Approximate values: calculated results with some random noise added.

The approximate r2SCAN+rVV10 with HSE06 band edges number for the hole barrier from the lower sheet into the upper of the ZrNBr/HfS3 vdW heterojunction (remark: this method failed a lab check: barrier for holes) is about -0.04 eV.
Property: hole barrier from the lower sheet into the upper; system: the PdS2/MoTe2 vdW heterojunction (remark: this method failed a lab check: barrier for holes); approximate r2SCAN+rVV10 with HSE06 band edges value: 0.9 eV.
Turning to the GaSe/GaS vdW heterojunction (remark: this method failed a lab check: barrier for holes), the approximate r2SCAN+rVV10 with HSE06 band edges hole barrier from the lower sheet into the upper amounts to about -0.4 eV.
The entry for CF on Mo0.25W0.75S2 (remark: this method failed a lab check: barrier for holes) records the approximate r2SCAN+rVV10 with HSE06 band edges hole barrier from the lower sheet into the upper as about 2.78 eV.
The hole barrier from the lower sheet into the upper for the HfS2/CdPSe3 vdW heterojunction (remark: this method failed a lab check: barrier for holes), according to approximate r2SCAN+rVV10 with HSE06 band edges, is 0.52 eV.
Question: For Mo0.75W0.25S2 on WS2 (remark: this method failed a lab check: barrier for holes), what is the hole barrier from the lower sheet into the upper in approximate r2SCAN+rVV10 with HSE06 band edges? Answer: 0.17 eV.
Property: hole barrier from the lower sheet into the upper; system: the MoxW1−xTe2 (x = 0.25)/PtSTe vdW heterojunction (remark: this method failed a lab check: barrier for holes); approximate r2SCAN+rVV10 with HSE06 band edges value: about 0.08 eV.
The table lists the approximate r2SCAN+rVV10 with HSE06 band edges hole barrier from the lower sheet into the upper for the Bi2Te2Se/SnSe2 vdW heterojunction (remark: this method failed a lab check: barrier for holes) as about -0.3 eV.
Entry for the AlOCl/ZrS3 vdW heterojunction (remark: this method failed a lab check: barrier for holes): approximate r2SCAN+rVV10 with HSE06 band edges hole barrier from the lower sheet into the upper = about 2.20 eV.
We report the approximate r2SCAN+rVV10 with HSE06 band edges hole barrier from the lower sheet into the upper for the HfSe2/MoxW1−xTe2 (x = 0.5) vdW heterojunction (remark: this method failed a lab check: barrier for holes) as 0.9 eV.
Note on the HfS2/MoS2 vdW heterojunction (remark: this method failed a lab check: barrier for holes): hole barrier from the lower sheet into the upper with approximate r2SCAN+rVV10 with HSE06 band edges is about 0.51 eV.
For a system consisting of the ZrSeS/WSSe vdW heterojunction (remark: this method failed a lab check: barrier for holes), the approximate r2SCAN+rVV10 with HSE06 band edges hole barrier from the lower sheet into the upper is about 1.25 eV.
In the approximate r2SCAN+rVV10 with HSE06 band edges description of SnS on GaSe (remark: this method failed a lab check: barrier for holes), the hole barrier from the lower sheet into the upper is about -1.1 eV.
Approximate r2SCAN+rVV10 with HSE06 band edges hole barrier from the lower sheet into the upper for Mo0.5W0.5Te2 on WSe2 (remark: this method failed a lab check: barrier for holes): about -0.23 eV.
Approximate r2SCAN+rVV10 with HSE06 band edges puts the hole barrier from the lower sheet into the upper for the GeH/MgPSe3 vdW heterojunction (remark: this method failed a lab check: barrier for holes) at -1.19 eV.
